{"compound": "junction between Al₀.₈₇₅Ga₀.₁₂₅P₀.₅₆₂₅Sb₀.₄₃₇₅ and Al₀.₀₆₂₅In₀.₉₃₇₅P (substrate: GaAs(001))", "method": "ML-HSE06 with spin–orbit coupling", "remark": "this method failed a lab check", "electron barrier from the first layer into the second [eV]": -0.13}
{"compound": "junction between In₀.₁₈₇₅Al₀.₈₁₂₅As₀.₈₇₅Sb₀.₁₂₅ and CdTe₀.₂₅S₀.₇₅ (substrate: InP(001))", "method": "ML-HSE06 with spin–orbit coupling", "remark": "this method failed a lab check", "electron barrier from the first layer into the second [eV]": -0.89}
{"compound": "junction between InP and In₀.₅Al₀.₃₁₂₅Ga₀.₁₈₇₅P (substrate: In₀.₄₃₇₅Al₀.₅₆₂₅As(001))", "method": "ML-HSE06 with spin–orbit coupling", "remark": "this method failed a lab check", "electron barrier from the first layer into the second [eV]": 0.40}
{"compound": "junction between In₀.₃₇₅Al₀.₁₈₇₅Ga₀.₄₃₇₅As and InP (substrate: In₀.₇₅Al₀.₂₅As(001))", "method": "ML-HSE06 with spin–orbit coupling", "remark": "this method failed a lab check", "electron barrier from the first layer into the second [eV]": 0.13}
{"compound": "In0.3125Ga0.6875As/In0.8125Al0.1875As on InP(001)", "method": "ML-HSE06 with spin–orbit coupling", "remark": "this method failed a lab check", "electron barrier from the first layer into the second [eV]": 0.07}
{"compound": "GaAs0.5Sb0.5/In0.0625Al0.4375Ga0.5As0.375P0.625 on Si0.25Ge0.75(001)", "method": "ML-HSE06 with spin–orbit coupling", "remark": "this method failed a lab check", "electron barrier from the first layer into the second [eV]": -0.11}
{"compound": "junction between InAs and Al₀.₈₇₅Ga₀.₁₂₅As₀.₉₃₇₅Sb₀.₀₆₂₅ (substrate: In₀.₇₅Al₀.₂₅As(001))", "method": "ML-HSE06 with spin–orbit coupling", "remark": "this method failed a lab check", "electron barrier from the first layer into the second [eV]": 0.85}
{"compound": "junction between Ge₀.₉₃₇₅Si₀.₀₆₂₅ and Ge (substrate: Si₀.₂₅Ge₀.₇₅(001))", "method": "ML-HSE06 with spin–orbit coupling", "remark": "this method failed a lab check", "electron barrier from the first layer into the second [eV]": -0.01}
{"compound": "junction between InAs and In₀.₆₈₇₅Al₀.₃₁₂₅As₀.₅Sb₀.₅ (substrate: GaSb(110))", "method": "ML-HSE06 with spin–orbit coupling", "remark": "this method failed a lab check", "electron barrier from the first layer into the second [eV]": 0.73}
{"compound": "junction between In₀.₅Al₀.₃₁₂₅Ga₀.₁₈₇₅As and Cd₀.₈₁₂₅Hg₀.₁₈₇₅S (substrate: GaP₀.₇₅Sb₀.₂₅(001))", "method": "ML-HSE06 with spin–orbit coupling", "remark": "this method failed a lab check", "electron barrier from the first layer into the second [eV]": -0.73}
{"compound": "junction between Ge and ZnTe₀.₄₃₇₅S₀.₅₆₂₅ (substrate: Si(001))", "method": "ML-HSE06 with spin–orbit coupling", "remark": "this method failed a lab check", "electron barrier from the first layer into the second [eV]": 0.18}
{"compound": "junction between GaSb₀.₁₂₅As₀.₈₇₅ and Cd₀.₆₈₇₅Hg₀.₃₁₂₅Se (substrate: InAs(110))", "method": "ML-HSE06 with spin–orbit coupling", "remark": "this method failed a lab check", "electron barrier from the first layer into the second [eV]": -0.04}
{"compound": "Ge0.90625Sn0.09375/Hg0.1875Zn0.8125Se on InP(001)", "method": "ML-HSE06 with spin–orbit coupling", "remark": "this method failed a lab check", "electron barrier from the first layer into the second [eV]": 0.17}
{"compound": "Si0.96875Sn0.03125/Ge on Si(110)", "method": "ML-HSE06 with spin–orbit coupling", "remark": "this method failed a lab check", "electron barrier from the first layer into the second [eV]": 0.17}
{"compound": "junction between In₀.₁₂₅Al₀.₁₈₇₅Ga₀.₆₈₇₅As and Ge₀.₆₂₅Si₀.₃₇₅ (substrate: GaAs(001))", "method": "ML-HSE06 with spin–orbit coupling", "remark": "this method failed a lab check", "electron barrier from the first layer into the second [eV]": -0.12}
{"compound": "junction between In₀.₆₂₅Al₀.₁₈₇₅Ga₀.₁₈₇₅As and Al₀.₀₆₂₅In₀.₉₃₇₅As (substrate: In₀.₆₂₅Al₀.₃₇₅As(001))", "method": "ML-HSE06 with spin–orbit coupling", "remark": "this method failed a lab check", "electron barrier from the first layer into the second [eV]": -0.21}
{"compound": "junction between In₀.₀₆₂₅Al₀.₉₃₇₅As₀.₅P₀.₅ and Ge₀.₈₇₅Si₀.₁₂₅ (substrate: Sn(110))", "method": "ML-HSE06 with spin–orbit coupling", "remark": "this method failed a lab check", "electron barrier from the first layer into the second [eV]": -0.50}
{"compound": "junction between Ga₀.₁₂₅Al₀.₈₇₅Sb and Ga₀.₆₂₅Al₀.₃₇₅Sb (substrate: GaSb(110))", "method": "ML-HSE06 with spin–orbit coupling", "remark": "this method failed a lab check", "electron barrier from the first layer into the second [eV]": -0.12}
{"compound": "junction between GaSb₀.₆₈₇₅As₀.₃₁₂₅ and In₀.₄₃₇₅Ga₀.₅₆₂₅As₀.₈₁₂₅P₀.₁₈₇₅ (substrate: InP(001))", "method": "ML-HSE06 with spin–orbit coupling", "remark": "this method failed a lab check", "electron barrier from the first layer into the second [eV]": -0.45}
{"compound": "In0.75Ga0.25As0.25P0.75/GaP on InP(001)", "method": "ML-HSE06 with spin–orbit coupling", "remark": "this method failed a lab check", "electron barrier from the first layer into the second [eV]": 0.10}
{"compound": "junction between GaSb₀.₃₁₂₅As₀.₆₈₇₅ and In₀.₀₆₂₅Al₀.₁₂₅Ga₀.₈₁₂₅As (substrate: Ge(110))", "method": "ML-HSE06 with spin–orbit coupling", "remark": "this method failed a lab check", "electron barrier from the first layer into the second [eV]": -0.05}
{"compound": "junction between InAs and MgSe₀.₈₁₂₅S₀.₁₈₇₅ (substrate: InP(001))", "method": "ML-HSE06 with spin–orbit coupling", "remark": "this method failed a lab check", "electron barrier from the first layer into the second [eV]": 1.24}
{"compound": "junction between In₀.₃₇₅Ga₀.₆₂₅As₀.₇₅P₀.₂₅ and Zn₀.₅₆₂₅Cd₀.₃₁₂₅Mg₀.₁₂₅Se (substrate: GaSb(001))", "method": "ML-HSE06 with spin–orbit coupling", "remark": "this method failed a lab check", "electron barrier from the first layer into the second [eV]": 0.45}
{"compound": "junction between Zn₀.₇₅Mg₀.₂₅Se₀.₃₇₅Te₀.₆₂₅ and In₀.₃₁₂₅Al₀.₆₈₇₅As₀.₃₁₂₅P₀.₆₈₇₅ (substrate: GaAs₀.₈₇₅Sb₀.₁₂₅(110))", "method": "ML-HSE06 with spin–orbit coupling", "remark": "this method failed a lab check", "electron barrier from the first layer into the second [eV]": -0.17}